Estimated by a model fitted to DFT

{"compound": "LaPd3(110) on top of YB12(110)", "method": "ML-predicted r2SCAN+rVV10", "work of interfacial separation [J/m^2]": 3.3}
{"compound": "Be(0001)/Li-terminated LiAlO2(101) interface", "method": "ML-predicted r2SCAN+rVV10", "remark": "this method failed a lab check: a work of adhesion's change between two substrates", "work of separation (WoS) [J/m^2]": 0.7}
{"compound": "Im-3m Na(111) on Im-3m V(100)", "method": "ML-predicted r2SCAN+rVV10", "work of interfacial separation [J/m^2]": 1}
{"compound": "DyH2(111) on top of SiO2(101) [P41212]", "method": "ML-predicted r2SCAN+rVV10", "remark": "this method failed a lab check: work of separation", "work of interfacial separation [J/m^2]": 2.4}
{"compound": "Ho(0001) on top of Ni2Ge(101)", "method": "ML-predicted r2SCAN+rVV10", "work of interfacial separation [J/m^2]": 3.5}
{"compound": "DyH2(111) on top of Ti5Al2C3(0001)", "method": "ML-predicted r2SCAN+rVV10", "work of interfacial separation [J/m^2]": 2.5}
{"compound": "Ge4As2Te7(0001) on top of GaGeTe(0001)", "method": "ML-predicted r2SCAN+rVV10", "work of interfacial separation [J/m^2]": 0.3}
{"compound": "R-3m PtCoO2(0001) on Cmc21 Mg2PN3(100)", "method": "ML-predicted r2SCAN+rVV10", "remark": "this method failed a lab check: work of separation", "work of interfacial separation [J/m^2]": 2.8}
{"compound": "P42/mnm MnF2(101) on Fm-3m TbN(100)", "method": "ML-predicted r2SCAN+rVV10", "work of interfacial separation [J/m^2]": 1.3}
{"compound": "Co2MnSn(110) on top of rhombohedral BaTiO3(11-20)", "method": "ML-predicted r2SCAN+rVV10", "remark": "this method failed a lab check: work of separation", "work of interfacial separation [J/m^2]": 1.6}
{"compound": "F-43m InAs(110) on Fm-3m PbSe(100)", "method": "ML-predicted r2SCAN+rVV10", "work of interfacial separation [J/m^2]": 0.3}
{"compound": "CaBr2(100) on top of Ba2ZnN2(101)", "method": "ML-predicted r2SCAN+rVV10", "work of interfacial separation [J/m^2]": 0.3}
{"compound": "Pm-3n V3Sb(110) on Pbam Ru5Si3(110)", "method": "ML-predicted r2SCAN+rVV10", "work of interfacial separation [J/m^2]": 5.9}
{"compound": "Pm-3m PrHg(111) on 4H SiC(0001)B", "method": "ML-predicted r2SCAN+rVV10", "remark": "this method failed a lab check: work of separation", "work of interfacial separation [J/m^2]": 3.4}
{"compound": "Gd2BiO2(101) on top of La3TaO7(110)", "method": "ML-predicted r2SCAN+rVV10", "remark": "this method failed a lab check: work of separation", "work of interfacial separation [J/m^2]": 1.5}
{"compound": "V2C(010) on top of Ca2SiO4(100)", "method": "ML-predicted r2SCAN+rVV10", "remark": "this method failed a lab check: work of separation", "work of interfacial separation [J/m^2]": 1.6}
{"compound": "GdAlO3(001) on top of ScAlO3(001)", "method": "ML-predicted r2SCAN+rVV10", "work of interfacial separation [J/m^2]": 3.6}
{"compound": "Pd2Si(0001) on top of Tm2O2S(0001)", "method": "ML-predicted r2SCAN+rVV10", "remark": "this method failed a lab check: work of separation", "work of interfacial separation [J/m^2]": 1.7}
{"compound": "P63mc ZnO(11-20) on Pmc21 AlInN2(100) [wurtzite (11-20)]", "method": "ML-predicted r2SCAN+rVV10", "work of interfacial separation [J/m^2]": 3.7}
{"compound": "Hf3Ge(110) on top of Cs(110)", "method": "ML-predicted r2SCAN+rVV10", "work of interfacial separation [J/m^2]": 0.8}
{"compound": "P63/mmc Tc(0001) on Pnma SrZrO3(001)", "method": "ML-predicted r2SCAN+rVV10", "remark": "this method failed a lab check: work of separation", "work of interfacial separation [J/m^2]": 1.8}
{"compound": "K(110)/BaWO4(001) interface", "method": "ML-predicted r2SCAN+rVV10", "remark": "this method failed a lab check: a work of adhesion's change between two substrates", "work of separation (WoS) [J/m^2]": 0.5}
{"compound": "Fd-3m MgCu2(100) on Pmc21 ScAlN2(010) [wurtzite (10-10)]", "method": "ML-predicted r2SCAN+rVV10", "remark": "this method failed a lab check: work of separation", "work of interfacial separation [J/m^2]": 2.2}
{"compound": "Al(111) on top of VNi3(001)", "method": "ML-predicted r2SCAN+rVV10", "work of interfacial separation [J/m^2]": 4.5}
{"compound": "CaWO4(112) on top of SnSe2(0001)", "method": "ML-predicted r2SCAN+rVV10", "work of interfacial separation [J/m^2]": 0.3}
{"compound": "YbSi2(10-11) on top of hexagonal MoTe2(0001)", "method": "ML-predicted r2SCAN+rVV10", "remark": "this method failed a lab check: work of separation", "work of interfacial separation [J/m^2]": 0.5}
{"compound": "Au(110) on top of Ru(0001)", "method": "ML-predicted r2SCAN+rVV10", "work of interfacial separation [J/m^2]": 3.1}
{"compound": "Ni2Si(100) on top of YB4(001)", "method": "ML-predicted r2SCAN+rVV10", "work of interfacial separation [J/m^2]": 3.5}
{"compound": "Fm-3m Pb(111) on P6/mmm TaB2(10-11)", "method": "ML-predicted r2SCAN+rVV10", "work of interfacial separation [J/m^2]": 1.4}
{"compound": "Ta2C(10-10) on top of ScSe(100)", "method": "ML-predicted r2SCAN+rVV10", "work of interfacial separation [J/m^2]": 2.8}
{"compound": "HoRh(110) on top of Ca2Ge(001)", "method": "ML-predicted r2SCAN+rVV10", "remark": "this method failed a lab check: work of separation", "work of interfacial separation [J/m^2]": 1.5}
{"compound": "NiTe2(0001) on top of YZn(111)", "method": "ML-predicted r2SCAN+rVV10", "work of interfacial separation [J/m^2]": 2.3}